Neural-network predictions for possibly hypothetical materials (not simulated directly).

[ML-r²SCAN] amorphous lanthanum hafnium oxynitride (La0.84Hf0.16O0.962N0.412) (remark: a learned potential made the glass): static dielectric constant = 27
[ML-r²SCAN] C2NTaZr2 [P-3m1, No. 164]: bulk modulus = 275 GPa
[ML-r²SCAN] MgCo14Ni14PdW2 [P4mm], neutral W vacancy, W-rich: formation energy = 1.4 eV
[an ML model of a dielectric-dependent hybrid with spin–orbit coupling] Ba0.5Pb0.5HfO3/Ba0.5Sr0.5Hf0.25Sn0.75O3 on LaScO3(001) (remark: this method failed a lab check): electron barrier from the first layer into the second = -0.2 eV
[ML-r²SCAN] Mg3Zr [I4/mmm, No. 139], pair of Mg_Zr and Zr_Mg antisite defects, charge: 0: energy to exchange two nearby atoms = 0.8 eV
[ML-r²SCAN] Ru2B3 contact to O-terminated diamond (110): interface energy = -1.1 J/m²
[ML-r²SCAN, without spin-orbit coupling, over all directions] AlAsGeH4S4 [Pna2_1, No. 33]: electron effective mass = 1.3 electron masses
[ML-r²SCAN] AuHf2MoRh [P4/mmm, No. 123]: estimated band gap = 0.0 eV
[ML-r²SCAN] NiO8Sn6 [Fm-3m, No. 225]: static dielectric constant = 14
[ML-r²SCAN+U] CdCo2F8Zn [Cmmm, No. 65]: bulk modulus = 107 GPa
[ML-r²SCAN] Cd2NdO6Sb [R3, No. 146]: mean lattice thermal conductivity with one isotope of each element at 300 K by the Boltzmann equation in r2SCAN = 3 W/(m K)
[ML-r²SCAN+rVV10] amorphous Ta47H13W23C17 at 2.621 g/cm³ (remark: a learned potential made the glass): formation energy = 0.2 eV/atom
[ML-r²SCAN] Au5GeSi2 [C2/m, No. 12]: formation energy = 0.1 eV per atom
[ML-r²SCAN+rVV10] amorphous Ge91N9 oxide (remark: a learned potential made the glass): Young's modulus = 45 GPa
[ML-r²SCAN] AgF12InNaRb4Sc [Fm-3m, No. 225]: static dielectric constant = 8
[ML-r²SCAN+rVV10] La2S3 [Pnma], (100) surface: surface energy = 0.7 J/m²
[ML-r²SCAN+rVV10] Fm-3m Au(111) on R-3c AlF3(10-14) (remark: this method failed a lab check): work of separation = 0.3 J/m²
[ML-r²SCAN+D3] amorphous As13Ga54Se33 (remark: a learned potential made the glass): estimated gap without tail states = 1.7 eV
[ML-r²SCAN+rVV10] BH26C21N3O4 [P-1]: formation energy = -0.2 eV per atom
[ML-r²SCAN+rVV10] bilayer VCl2 (remark: this method failed a lab check): work of separation = 0.20 J/m²
[ML-r²SCAN+rVV10 with HSE06 band edges] Nb4AlC3 (0001)/Ba2SnO4 (001) (remark: this method failed a lab check): electron barrier = 0.4 eV
[ML-r²SCAN+U] Mo2O8RbV [P-3m1, No. 164]: estimated band gap = 1.4 eV
[ML-RPBE] Zr3Ti2Ge3 [P63/mcm], (0001) surface: adsorption energy of N by RPBE = -2.5 eV
[ML-r²SCAN+rVV10] CdGaSSe [P6_3mc, No. 186]: estimated band gap = 1.1 eV
[ML-r²SCAN] Au5BaGa3 [Cmcm, No. 63]: shear modulus = 21 GPa
[ML-r²SCAN] Ca3HgMg2 [Cmmm, No. 65]: estimated band gap = 0.0 eV
[ML-r²SCAN] yttrium tantalate (YTaO4) [Pnc2, No. 30] (remark: without LO-TO splitting): highest zone-center phonon = 833 cm⁻¹
[ML-r²SCAN and HSE06] Sc2Zr2O7 [Fd-3m]: electronic permittivity = 4.5
[ML-DD-RSH-CAM] Ca2GeO4 [Pnma], Sb on Ge's site (remark: further charges may be stable): transition level above valence band (0/-1) = 5.8 eV
[ML-r²SCAN+rVV10] BaZr(BO3)2 [P-1]: bulk modulus = 98 GPa
[ML-r²SCAN with HSE06 band edges] TiNi2Ga contact to Si (110), with Sc segregation (remark: this method failed a lab check): electron barrier = 0.3 eV
[ML-HSE06 with spin–orbit coupling] AlAs/GaP, pseudomorphic on GaP(110) (remark: this method failed a lab check): hole barrier from the first layer into the second = 0.2 eV